# Properties predicted by machine learning for possibly hypothetical materials

ML-r²SCAN run on Cu4F5O (Pmn21) finished: plasma frequency = 0.62 eV
ML-r²SCAN run on AlCr2Ga6Co3 (P4/nmm) finished: plasma energy in r2SCAN = 2.81 eV
ML-r²SCAN run on Ir2SiTi (Pm-3m) finished: plasma frequency = 3.89 eV
ML-r²SCAN run on Ba2Cu7Ni9Au4 (Pnma) finished: plasma frequency = 2.82 eV
ML-r²SCAN run on Al2LiMnMo3Zn (I-4m2) finished: plasma energy in r2SCAN = 2.29 eV
ML-r²SCAN run on LaFeMn2 (Cmcm) finished: plasma frequency = 2.19 eV
ML-r²SCAN run on AlC4La2Rh3 (P-4m2) finished: plasma frequency = 3.68 eV
ML-r²SCAN run on CaPd2Zr (P4/mmm) finished: plasma frequency = 4.96 eV
ML-r²SCAN run on AgMnP4Ti12 (P-62m) finished: plasma frequency = 2.15 eV
ML-r²SCAN run on Ga8CoSn7HRu7 (P4/nmm) finished: plasma frequency = 2.76 eV
ML-r²SCAN run on Cr9GaSc2 (P4/mmm) finished: plasma frequency = 2.07 eV
ML-r²SCAN run on Ir4Ta3Zn (P3221) finished: plasma frequency = 2.70 eV
ML-r²SCAN run on YMo2Al4 (I4/mmm) finished: plasma frequency = 3.58 eV
ML-r²SCAN run on MnTiP (C2/m) finished: plasma frequency = 2.29 eV
ML-r²SCAN run on Al2Mn2Si (P-3m1) finished: plasma frequency = 4.04 eV
ML-r²SCAN run on Al3Co3GaNiY2 (I4/mmm) finished: plasma frequency = 3.16 eV
ML-r2SCAN, from the Fermi surface run on Fe4Rh (R-3m) finished: mean plasma frequency = 5.49 eV
ML-r2SCAN, from the Fermi surface run on BrMo2 (P-3m1) finished: mean plasma frequency = 5.21 eV
ML-r²SCAN run on ordered Ba3Al1.5In1.5Ag (P-6m2) finished: plasma frequency = 1.92 eV
ML-r²SCAN run on Ga3Ir6Nb12Pt9Ti2 (Pm) finished: plasma frequency = 2.89 eV
ML-r²SCAN run on Al3CaFe2 (P6/mmm) finished: plasma frequency = 2.63 eV
ML-r²SCAN run on Cu4RhSc7 (P-1) finished: plasma frequency = 2.09 eV
ML-r²SCAN run on Hf21In3Lu14Y2 (P63/mmc) finished: plasma frequency = 1.93 eV
ML-r²SCAN run on Al3BC5Hf5 (P2/c) finished: plasma frequency = 3.33 eV
ML-r²SCAN run on Ni2Pt8Zn (C2/m) finished: plasma frequency = 3.38 eV
ML-r²SCAN run on BiNaRh (P4/nmm) finished: plasma frequency = 3.46 eV
ML-r²SCAN run on Ge2La3Rh (Pnma) finished: plasma frequency = 0.94 eV
ML-r²SCAN run on FeNi2Zn (P4/mmm) finished: plasma frequency = 6.25 eV
ML-r²SCAN run on Sr4TaNbSi6Au8 (Pmmm) finished: plasma frequency = 3.07 eV
ML-r²SCAN run on MgP6Sn (P4/mmm) finished: plasma frequency = 2.78 eV
ML-r2SCAN+rVV10 run on La5InGaSn6 (R-3) finished: plasma frequency = 2.26 eV
ML-r2SCAN+rVV10 run on Sb2YZr (R-3m) finished: plasma frequency = 4.15 eV